According to ML-r2SCAN, orthorhombic GeIr<sub>2</sub>Sc<sub>6</sub> (Immm) has a states at the Fermi level of 0.697 per eV per atom.